Values estimated by a neural network for possibly hypothetical materials.

- Na$_{2}$PtAl$_{2}$ (R$\bar{3}$m): ML-r2SCAN absorption of a small sphere in water (700 to 1350 nm) 5.8 μm²/μm³
- BaLaGa2Ge2Pt10 (P1): ML-r2SCAN absorption of a small sphere in water (700 to 1350 nm) 4.7 μm²/μm³
- LaCu$_{2}$Zn (P6$_{3}$/mmc): ML-r2SCAN absorption of a small sphere in water (700 to 1350 nm) 5.4 μm²/μm³
- Ti$_{9}$Cu$_{3}$Ni$_{4}$Ir$_{2}$ (Cmmm): ML-r2SCAN absorption of a small sphere in water (700 to 1350 nm) 5.8 μm²/μm³